amorphous Si0.79Ta0.21O2.105 / ML-HSE (remark: a learned potential made the glass) / predicted electronic gap counting tail states 5.49 eV
amorphous Ga9Ge29S62 / ML-HSE (remark: a learned potential made the glass) / predicted gap without tail states 2.77 eV
amorphous As29Te71 / ML-HSE (remark: a learned potential made the glass) / predicted gap without tail states 1.24 eV
amorphous Ge25Ga16Si6Se39S14 / ML-r2SCAN+D3 (remark: a learned potential made the glass) / predicted gap without tail states 1.76 eV
amorphous As17Ge33S8Te42 / ML-HSE (remark: a learned potential made the glass) / predicted gap without tail states 1.38 eV
amorphous Si0.64Al0.21Ta0.15OxNy (N/(N+O) = 0.07) / ML-HSE (remark: a learned potential made the glass) / predicted electronic gap counting tail states 4.34 eV
amorphous Si0.54Y0.46OxNy (N/(N+O) = 0.3) / ML-HSE (remark: a learned potential made the glass) / predicted electronic gap counting tail states 4.45 eV
amorphous Ge0.63Ta0.37OxNy (N/(N+O) = 0.23) / ML-HSE (remark: a learned potential made the glass) / predicted electronic gap counting tail states 3.53 eV